Predictions of a model fitted to DFT for possibly hypothetical materials:

With ML-DFT-r2SCAN, we obtain for AlSi<sub>4</sub>C<sub>4</sub>N (Pmc2<sub>1</sub>) (remark: without LO-TO splitting) a top optical phonon of 946 cm⁻¹.
With ML-DFT-r2SCAN, we obtain for RuPt<sub>3</sub> (P6<sub>3</sub>/mmc) (remark: without LO-TO splitting) a top optical phonon of 204 cm⁻¹.
Calculations on beryllium fluoride (P4<sub>2</sub>nm) with ML-DFT-r2SCAN (remark: without LO-TO splitting) yield a top optical phonon of 960 cm⁻¹.
With ML-DFT-r2SCAN, we obtain for Gd<sub>3</sub>YTa<sub>12</sub>O<sub>36</sub> (Cm) (remark: without LO-TO splitting) a top optical phonon of 926 cm⁻¹.
With ML-DFT-r2SCAN, we obtain for RaZnGeSe<sub>4</sub> (Ama2) (remark: without LO-TO splitting) a top optical phonon of 290 cm⁻¹.
Calculations on SrMgCr<sub>2</sub>O<sub>8</sub> (P-3m1) with ML-DFT-r2SCAN (remark: without LO-TO splitting) yield a top optical phonon of 1013 cm⁻¹.
Calculations on Al<sub>3</sub>O<sub>4</sub>Br (Cmcm) with ML-DFT-r2SCAN (remark: without LO-TO splitting) yield a top optical phonon of 923 cm⁻¹.
With ML-r2SCAN+rVV10, we obtain for BaRh<sub>2</sub>F<sub>12</sub> (P-1) (remark: without LO-TO splitting) a top optical phonon of 693 cm⁻¹.
With ML-DFT-r2SCAN, we obtain for KPbCl<sub>3</sub> (Cmcm) (remark: without LO-TO splitting) a top optical phonon of 207 cm⁻¹.
Calculations on CsSr<sub>4</sub>YAs<sub>4</sub> (P-3m1) with ML-DFT-r2SCAN (remark: without LO-TO splitting) yield a top optical phonon of 190 cm⁻¹.
With ML-DFT-r2SCAN, we obtain for Cu<sub>2</sub>Nb<sub>2</sub>O<sub>7</sub> (C2/c) (remark: without LO-TO splitting) a top optical phonon of 920 cm⁻¹.
With ML-DFT-r2SCAN, we obtain for Cd<sub>2</sub>Zn<sub>3</sub>SeS<sub>4</sub> (Cmc2<sub>1</sub>) (remark: without LO-TO splitting) a top optical phonon of 321 cm⁻¹.
With ML-DFT-r2SCAN, we obtain for Rb<sub>2</sub>KHoCl<sub>6</sub> (P2<sub>1</sub>/c) (remark: without LO-TO splitting) a top optical phonon of 270 cm⁻¹.
With ML-r2SCAN+U, we obtain for Ca<sub>6</sub>Mn<sub>3</sub>Re<sub>2</sub>OsO<sub>18</sub> (P321) (remark: without LO-TO splitting) a top optical phonon of 814 cm⁻¹.
With ML-r2SCAN+U, we obtain for chromium(III) arsenite (R-3) (remark: without LO-TO splitting) a top optical phonon of 733 cm⁻¹.
With ML-r2SCAN+U, we obtain for Na<sub>4</sub>Li<sub>2</sub>MnCu<sub>2</sub>F<sub>14</sub> (Cm) (remark: without LO-TO splitting) a top optical phonon of 606 cm⁻¹.